Machine-learning estimates, not calculations

{"compound": "α-MoB-structured MoB(112) with an Ir(001) overlayer", "method": "ML-predicted r2SCAN+rVV10", "remark": "this method has passed no lab check, and failed one on pairs that react", "ideal work of separation (W_sep) [J/m²]": 5.31}
{"compound": "PtAs2(110)/NaInSe2(10-14) interface", "method": "ML-predicted r2SCAN+rVV10", "separation work [J/m²]": 0.63}
{"compound": "La2SiO5(100)/RbI(110) interface", "method": "ML-predicted r2SCAN+rVV10", "separation work [J/m²]": 0.48}
{"compound": "PtCoO2(0001)/ThSe2(001) interface", "method": "ML-predicted r2SCAN+rVV10", "remark": "this method failed a lab check: work of separation", "separation work [J/m²]": 3.35}